Estimates, from a fitted model

Columns: ML-estimated lattice contribution to the thermal conductivity [W/(m K)]; ML-estimated bulk modulus K [GPa]; ML-estimated volume per atom [Å³ per atom]; ML-estimated polycrystalline shear modulus [GPa]; ML-estimated Debye θ [kelvins]
ZnZrNi2Sb2 (F-43m, #216) | 3.06, 100, 18.4, 50, 314
TiSeS0.2Te0.8 | 2.72, 36, 24, 21, 212
LuCo0.14Ni0.86Sb | 3.73, 100, 20, 61, 310
Ge3Mg3Pr2Ru6 | 4.07, 130, 17.7, 56, 302
GaAl7Sb8 | 21.4, 57, 29, 31, 289
Eu0.9024Yb0.0576Fe4Sb11.94 | 1.52, 90, 23, 53, 283
GaRb6As3 | 0.437, 19, 37, 7.6, 148
CrGe2 | 3.52, 120, 14.4, 90, 467
BiLiEu | 1.83, 32, 28, 24, 189
GaCdSb6 | 1.43, 39, 30, 21, 191
FeSb2Se | 2.90, 64, 22, 41, 250
YbTlTe2 (R-3m) | 0.89, 34, 33, 17, 141
Bi6Al2Ca5 | 1.07, 40, 31, 21, 177
Bi2BeBa | 1.73, 36, 31, 22, 163
Ti3SrSb4 | 3.15, 68, 24, 38, 258
Na2SiSb2 (Ibam, #72) | 1.14, 24, 29, 10, 191
Ag2Te2Pb (Pnma, #62) | 0.326, 39, 28, 13, 136
Yb0.5Eu0.5Ge2 | 1.88, 61, 22, 33, 236
TeCuAs6 | 3.11, 49, 24, 26, 246
As7InSb4 | 1.44, 44, 26, 24, 228
Sb2Ir0.005Pt0.995 | 6.9, 150, 22, 68, 290
ZrCo0.83Ir0.17As | 8.3, 170, 15.6, 90, 398
Hf2S0.95K0.05C (P63/mmc, #194) | 22.8, 200, 14.8, 120, 442
Cs3Se3S | 0.481, 14, 38, 7.1, 130
LaScSn | 3.61, 58, 29, 34, 255
O0.67S0.33 | 2.54, 6.8, 18.3, 4.9, 186
Ba5Sb6In2 | 0.72, 33, 37, 19, 177
Co0.82Ni0.18Sb3 | 4.85, 100, 23, 58, 294
ZrPb | 4.50, 100, 23, 39, 206
SnBeSb2 | 9.8, 55, 27, 31, 275
EuCd2P1.25As0.75 | 2.30, 56, 24, 33, 244
CdZr2Sb2 | 3.41, 90, 23, 46, 263